These calculated values have been blurred a little, so none is exact

| crystal | symmetry | case | functional | remark | result |
|---|---|---|---|---|---|
| zinc-blende GaAs | F-43m | selenium at the arsenic position adjacent to a gallium-on-arsenic antisite defect | approximate DFT-HSE06 | - | trap level Et − Ev (+1/0) 0.53 eV |
| h-BN | P6_3/mmc | boron-site vacancy adjacent to carbon at the boron position | approximate DFT-HSE06 | v_B can rearrange into a lower defect | complex binding energy (EF at midgap, energy released on pairing) 2.54 eV |
| cuprite (Cu2O) | - | oxygen-site vacancy adjacent to sodium at the copper position | approximate DFT-HSE06 | - | complex binding energy (neutral defects, energy released on pairing) -0.19 eV |
| HfO2 | Pca21 | Sc on Hf's site next to Ta on Hf's site | approximate DFT-HSE06 | some electrons of Sc_Hf–Ta_Hf(-4) may be the host's own | trap level Et − Ev (-2/-4) 5.99 eV |